All results below come from a machine-learned surrogate that estimates what the named method would give; none is a calculation or measurement. Some random noise has been added.

Method: ML-estimated HSE; property: complex binding energy for neutral defects (positive = bound); structure: the (Te_N + Ti_Al) complex in aluminum nitride (AlN); value: about 1.2 eV.
Note on a complex of the Cu adatom and a single P atom replacing S at nearest-neighbour separation in 1L-MoS2: defect-pair binding energy (all species neutral, positive for attraction) with ML-estimated HSE is 1.94 eV.
The ML-estimated HSE value of the complex binding energy for neutral defects (> 0 is attractive) for a Be_B-Scᵢ pair in hexagonal boron nitride is 5.4 eV.
For the neutral-state binding energy for 1L-MoS2 with one Bi atom in place of a host Mo atom sitting right next to an added Hf atom on top of the layer, the ML-estimated HSE value is 5.3 eV.
Density functional theory with ML-estimated HSE puts the binding energy E_b for neutral defects (energy cost of separating the pair) for H on O's site next to interstitial H in HfO2 (Pca21) at 2.2 eV.
In the ML-estimated HSE description of the complex formed by a Re-for-Al substitution and an Y-for-Al substitution in theta-Al$_2$O$_3$, the binding energy (neutral pair from neutral constituents, energy cost of separating the pair) is about 0.7 eV.
In the ML-estimated HSE description of the complex formed by a nitrogen-for-oxygen substitution and the lithium interstitial in rutile titanium dioxide, the binding energy (positive if they attract) (between neutral defects) is about 2.0 eV.
Going by ML-estimated HSE, the binding energy of the complex for neutral pair from neutral constituents (positive means attraction) for an O substitutional on Te next to interstitial Cu in CdTe should be 0.62 eV.
For a complex of Te substituting for S and the O adatom at nearest-neighbour separation in 1L-WS2 (remark: all defects neutral), we find the ML-estimated HSE binding energy to be about 0.3 eV.
Question: For a nitrogen-on-oxygen substitution paired with a silicon-on-oxygen substitution (NO–SiO) in m-hafnium oxide, what is the pair binding energy (isolated defects minus complex) for neutral pair from neutral constituents in ML-estimated HSE? Answer: 1.0 eV.
Property: pair binding energy (neutral defects, energy cost of separating the pair); system: the complex formed by a N-site vacancy and an interstitial vanadium atom in sinoite (disilicon dinitride oxide); ML-estimated HSE value: 3.9 eV.
Modelling the Clᵢ–C(As) center in zincblende aluminium arsenide (F4̄3m) with ML-estimated HSE, one finds that the binding energy Eb for neutral defects (isolated defects minus complex) is about 1.0 eV.
ML-estimated HSE predicts the binding energy of the complex (neutral defects, > 0 is attractive) for a Pt dopant on a La site adjacent to a Se dopant on an O site (Pt_La–Se_O) in rhombohedral perovskite lanthanum aluminum oxide to be about 2.1 eV.
Using ML-estimated HSE, we find that the pairing energy for neutral defects (> 0 is attractive) for the (F_O + Nb_i) complex in C-type Y2O3 is -0.05 eV.
